Rough figures, taken from calculations and perturbed at random

orthorhombic Si2N2O, interstitial Ru [+1], unpaired electrons: 3; approximate HSE06; long-range migration barrier (along [0 0 1]): 0.55 eV
silicon, Si-site C with an adjacent Si vacancy, q = -1, unpaired electrons: 1; approximate HSE06; rate-limiting migration barrier (in all three dimensions): 3.12 eV